ML-r2SCAN meta-GGA gives Rh3PtSb4 [P2/m] a modulus of rigidity of 50 GPa.
ML-r²SCAN+rVV10 gives C6H18FeHgGa4S5Sb2 [P-1] a modulus of rigidity of 9 GPa.